A fitted model's guesses

Calculations on non-crystalline ZrHfNbTiOx (Zr:Hf:Nb:Ti = 38:29:18:15) with ML-r²SCAN (remark: a learned potential made the glass) yield a static dielectric constant of 22.6.
With ML-r²SCAN, we obtain for amorphous Hf54Zr28Si18 oxide (remark: a learned potential made the glass) a static dielectric constant of 16.8.
With ML-r²SCAN, we obtain for non-crystalline CaPTiOx (Ca:P:Ti = 70:17:13) (remark: a learned potential made the glass) a static dielectric constant of 12.6.
Calculations on non-crystalline W–Ge–Te (10 at.% W, 59 at.% Ge and 31 at.% Te) with ML-r²SCAN (remark: a learned potential made the glass) yield a static dielectric constant of 25.5.
With ML-r²SCAN, we obtain for non-crystalline Si–As–Se (7 at.% Si, 24 at.% As and 69 at.% Se) (remark: a learned potential made the glass) a static dielectric constant of 9.0.
Calculations on non-crystalline TaTiAlOx (Ta:Ti:Al = 48:35:17) with ML-r²SCAN (remark: a learned potential made the glass) yield a static dielectric constant of 18.9.
With ML-r²SCAN, we obtain for amorphous In51Ga41Mg8 oxide (remark: a learned potential made the glass) a static dielectric constant of 13.9.
Calculations on non-crystalline Ti–Ge–Se (26 at.% Ti, 49 at.% Ge and 25 at.% Se) with ML-r²SCAN (remark: a learned potential made the glass) yield a static dielectric constant of 22.4.
Calculations on non-crystalline Al-Si-Ba-O-N (cation ratio Al:Si:Ba = 55:37:8, N/(N+O) = 0.34) with ML-r²SCAN (remark: a learned potential made the glass) yield a static dielectric constant of 8.7.
Calculations on non-crystalline Zr-Al-Y-O-N (cation ratio Zr:Al:Y = 61:21:18, N/(N+O) = 0.25) with ML-r²SCAN (remark: a learned potential made the glass) yield a static dielectric constant of 22.0.
With ML-r²SCAN, we obtain for non-crystalline Ti-Si-Al-O-N (cation ratio Ti:Si:Al = 67:20:13, N/(N+O) = 0.5) (remark: a learned potential made the glass) a static dielectric constant of 23.6.
Calculations on non-crystalline Sc-Al-Hf-O-N (cation ratio Sc:Al:Hf = 43:36:21, N/(N+O) = 0.5) with ML-r²SCAN (remark: a learned potential made the glass) yield a static dielectric constant of 18.7.
With ML-r²SCAN, we obtain for non-crystalline SiAlYOx (Si:Al:Y = 57:27:16) (remark: a learned potential made the glass) a static dielectric constant of 6.72.
Calculations on non-crystalline Ge–Sb–Te–Se (23 at.% Ge, 5 at.% Sb, 14 at.% Te and 58 at.% Se) with ML-r²SCAN (remark: a learned potential made the glass) yield a static dielectric constant of 11.3.
With ML-r²SCAN, we obtain for amorphous Al49Si46Ge5 oxide (remark: a learned potential made the glass) a static dielectric constant of 5.81.
Calculations on non-crystalline In-Ga-Zn-O (cation ratio In:Ga:Zn = 47:30:23) with ML-r²SCAN (remark: a learned potential made the glass) yield a static dielectric constant of 14.3.
Calculations on non-crystalline silicon germanium aluminum oxide (Ge/(Si+Ge+Al) = 0.06, Al/(Si+Ge+Al) = 0.06) with ML-r²SCAN (remark: a learned potential made the glass) yield a static dielectric constant of 3.96.
With ML-r²SCAN, we obtain for non-crystalline Y-Ba-O-N (cation ratio Y:Ba = 51:49, N/(N+O) = 0.46) (remark: a learned potential made the glass) a static dielectric constant of 19.9.
With ML-r²SCAN, we obtain for amorphous Zn69Ti31 oxide (remark: a learned potential made the glass) a static dielectric constant of 18.2.
With ML-r²SCAN, we obtain for non-crystalline Al-B-Si-O-N (cation ratio Al:B:Si = 51:35:14, N/(N+O) = 0.41) (remark: a learned potential made the glass) a static dielectric constant of 7.42.
Calculations on non-crystalline Ba–B–N (29 at.% Ba, 56 at.% B and 15 at.% N, 2.025 g/cm3) with ML-r²SCAN (remark: a learned potential made the glass) yield a static dielectric constant of 13.6.
With ML-r²SCAN, we obtain for amorphous In41Sn39Mg20 oxide (remark: a learned potential made the glass) a static dielectric constant of 14.8.
With ML-r²SCAN, we obtain for non-crystalline ZnGaInMgOx (Zn:Ga:In:Mg = 47:20:18:15) (remark: a learned potential made the glass) a static dielectric constant of 12.6.
With ML-r²SCAN, we obtain for amorphous Fe35Al34In31 oxide (remark: a learned potential made the glass) a static dielectric constant of 12.9.